| Compound | Symmetry | Case | Method | E_form [eV] |
|---|---|---|---|---|
| SrPt4As6 | C2/c, no. 15 | neutral V_Sr, Sr-rich conditions | ML-r2SCAN | 4.23 |
| Mg2InN | C2/m, no. 12 | neutral V_N, N-rich conditions | ML-r2SCAN | 2.21 |
| Pt2Cr2C3 | C2/m, no. 12 | neutral V_C, C-rich conditions | ML-r2SCAN | 0.37 |
| K5SiO4(OH) | C2/m | neutral H vacancy, H-rich | ML-r2SCAN | 2.18 |
| BiAlTe3 | P2/m, no. 10 | neutral V_Bi, Bi-rich conditions | ML-r²SCAN+rVV10 | 1.97 |
| As2O5 | C2/m | neutral As vacancy, As-rich | ML-r2SCAN | 8.60 |
| SmLa2CuO6 | C2/m, no. 12 | neutral V_O, O-rich conditions | ML-r2SCAN | 2.03 |
| Sr4Hf3TiO12 | Im-3m, no. 229 | neutral V_Ti, Ti-rich conditions | ML-r2SCAN | 16.06 |
| C4H9N3O6 | P1 | neutral O vacancy, O-rich | ML-r2SCAN | 1.90 |
| Y3Ni13B2 | P6/mmm, no. 191 | neutral V_B, B-rich conditions | ML-r2SCAN | 1.78 |
| NbPdPt | Cmcm, no. 63 | neutral V_Pd, Pd-rich conditions | ML-r2SCAN | 2.02 |
| ScCuAu2 | Pmmn, no. 59 | neutral V_Sc, Sc-rich conditions | ML-r2SCAN | 2.90 |